Formula; Space group; Case; Functional; Remark; Result
MoS₂(0001) [P6₃/mmc] covered by SrMg₂Bi₂(0001) [P3̄m1]; -; -; ML-r²SCAN+rVV10 with HSE06 band edges; -; valence band discontinuity ΔEv (positive if higher in SrMg₂Bi₂) 1.6 eV
TiRhGe(210); Pnma; -; ML-r2SCAN; -; r2SCAN-calculated fluorine adsorption energy ΔE_F -1.6 eV
Ba₂Rh₄SnSb₃; P4̄m2; -; ML-r2SCAN; -; formation energy per atom -0.8 eV/atom
TaNi₆Au₅; Cmmm; -; ML-r2SCAN; -; Drude plasma energy ħΩ_p 3.7 eV
amorphous As23Ga40Te37; -; -; ML-r²SCAN+rVV10; a learned potential made the glass; density 5.3 g/cm³
AlGaAs₂(110) with a Fe overlayer; -; -; ML-r2SCAN; -; interface energy 3.6 J/m^2
Y₇Ga₇Co₂O₂₄; P2/c; -; ML-HSE06; -; high-frequency dielectric constant 4.0
In₇AlP₈; F4̄3m; Inᵢ diffusion, ion charge: 3, path: the easiest; ML-r²SCAN+rVV10 on a learned potential's paths; -; migration energy ΔEm 1.0 eV
BaPt₂S₃; P4₁2₁2; scandium substituting for barium (ScBa); ML-HSE06; further charges may be stable; (0/+) level relative to the valence band maximum 1.8 eV
film of crystalline Mo₃Mg on a-SiO₂; -; -; ML-r2SCAN; a learned potential made the glass; unrelaxed Wad 1.8 J/m^2
MgIn₂Ga₅Sn₇; P4/mmm; -; ML-r2SCAN; -; shear modulus 7 GPa
tungsten disulphide; P6₃/mmc; aluminum substituting for tungsten (AlW); an ML model of the study of a defect (r²SCAN+rVV10, against HSE06's band edges); further charges may be stable; mid-gap defect formation energy in the most favourable chemical-potential limit 2.0 eV
LaAl2Ge2; P-3m1; Al and Ge on each other's sites, charge: 0; ML-r2SCAN; -; swap energy ΔE_swap for two nearby atoms 1.6 eV
magnesium selenide; F4̄3m; -; ML-G0W0 with spin-orbit coupling; -; estimated bandgap energy 4.5 eV
amorphous Al–Sn–Ga–O (17.2 at.% Al, 12.7 at.% Sn, 7.5 at.% Ga and 62.5 at.% O); -; -; ML-r²SCAN+rVV10; a learned potential made the glass; density 5.0 g/cm³
amorphous Si56Ge27Hf9P8 oxide; -; -; ML-r2SCAN; a learned potential made the glass; static dielectric constant ε0 5.0